Estimates for ideal, clean interfaces

We ran ML-r2SCAN+rVV10 on an Ag(111) coating on NiSi(210) (MnP structure) (remark: this method has passed no lab check, and failed one on pairs that react) and found that its separation work is 2.2 J m⁻².
We ran ML-r2SCAN+rVV10 on the B35 CoSn(10-10)/CaF2-type NiSi2(111) interface and found that its ideal work of separation (W_sep) is 2.44 J m⁻².
When the hexagonal CuS(0001)/tetragonal TiGa3(101) interface is calculated with ML-r2SCAN+rVV10, the ideal work of separation (W_sep) is 1.86 J m⁻².
When the β-Ta2N(11-2-1)/hcp Er(0001) interface is calculated with ML-r2SCAN+rVV10, the ideal work of separation (W_sep) is 3.5 J m⁻².